This document contains no calculations or measurements, only machine-learned estimates of what each named method would give. Some random noise has been added.

The ML-estimated DFT-r2SCAN data give the impurity-modified work of separation for TiN (001) bonded to FeB-structured TiB (210) with a sheet density of 6.4e14 Cl atoms per cm² in between (remark: not checked against measurements) as 0.3 J/m2.
According to ML-estimated r²SCAN+rVV10, the relaxed separation energy per unit area for Cr (110) on Pb-terminated tetragonal perovskite-structured PbTiO3 (100) with 1.1e15 F atoms per square centimetre trapped beneath the film (remark: this method failed a lab check: a work of adhesion's change between two substrates) equals 0.75 J/m2.
ML-estimated DFT-HSE06 puts the total complex binding energy (summed formation energies of the neutral constituents minus that of the neutral cluster) for a vacancy whose nearest neighbours include one Zn and three Sn in diamond-cubic Ge (Fd-3m) at about 2.8 eV.
For H on O's site next to Re on Hf's site in monoclinic HfO2 (P21/c), the E_b for neutral pair from neutral constituents (positive if bound) expected from ML-estimated DFT-HSE06 is about 0.76 eV.
For the trap binding energy (last interstitial only, all species neutral, positive if trapped) for Pt at an interstitial site attached to the dopant-decorated vacancy Ga2V in diamond-cubic Ge (Fd-3m), the ML-estimated DFT-HSE06 value is 3.77 eV.
